Properties predicted by machine learning for known or invented materials (not first-principles results):

## La$_{2}$Rh$_{12}$Sb$_{7}$ in P-6
ML-r²SCAN results
estimated band gap: 0.00 eV

## Ag$_{2}$AlSe$_{4}$Sn in R3m
ML-r2SCAN+rVV10 results
estimated band gap: 0.00 eV

## KBa2As in I4/mmm
ML-r²SCAN results
estimated band gap: 0.00 eV

## Ca$_{3}$GeN$_{3}$ in R-3
ML-r²SCAN results
estimated band gap: 0.77 eV

## Ca$_{3}$In$_{9}$Zn$_{2}$ in Immm
ML-r²SCAN results
estimated band gap: 0.00 eV

## YCo4Si6 in I-42m
ML-r²SCAN results
estimated band gap: 0.00 eV

## C9H9N5O in C2/c
ML-r2SCAN+rVV10 results
estimated band gap: 3.15 eV

## OP$_{2}$Te$_{2}$ in R3m
ML-r2SCAN+rVV10 results
estimated band gap: 0.57 eV

## Ba$_{3}$Ge$_{3}$O$_{12}$Y$_{2}$ in Ia-3d
ML-r²SCAN results
estimated band gap: 3.55 eV

## BiCa$_{6}$Hg$_{4}$LaN$_{3}$ in P6$_{3}$/mmc
ML-r²SCAN results
estimated band gap: 0.00 eV

## Y3Ga in Immm
ML-r²SCAN results
estimated band gap: 0.00 eV

## Cd$_{9}$O$_{2}$S$_{7}$ in P-4m2
ML-r2SCAN+rVV10 results
estimated band gap: 0.85 eV

## CaGaIO$_{6}$ in P-31c
ML-r²SCAN results
estimated band gap: 3.52 eV

## In2Si3O9 in P63/m
ML-r2SCAN0 results
estimated band gap: 6.63 eV

## BaTcS4Br in P3m1
ML-r²SCAN results
estimated band gap: 1.19 eV

## Ho$_{2}$PdSi in P2$_{1}$/m
ML-r²SCAN results
remark: 4f levels left out
estimated band gap: 0.00 eV